Within ML-r2SCAN meta-GGA, NaInP2O7 [C2/c] is found to have a hole mass of 5 m0.
LaAlGa2SeO9 [P-31c] was studied in ML-r2SCAN meta-GGA, where its hole mass equals 4 m0.
Within ML-r2SCAN+rVV10, Ag3TeI [R3] is found to have a hole mass of 0.9 m0.
Within ML-HSE06 with spin-orbit coupling where it matters, averaged at 300 K, over all directions, PbZr2SnSe6 [R-3] is found to have an average hole effective mass (HSE06) of 0.5 m0.
Within ML-r2SCAN+rVV10, C12H12F4N2O2Ru [P-1] is found to have a hole mass of 21 m0.
BaGeS3 [C2/m] was studied in ML-r2SCAN+rVV10, where its hole mass equals 1.2 m0.
KZnPaO4 [Imma] was studied in ML-r2SCAN meta-GGA, where its hole mass equals 2.0 m0.
Within ML-r2SCAN meta-GGA, Ra3Sb2O8 [R-3m] is found to have a hole mass of 4 m0.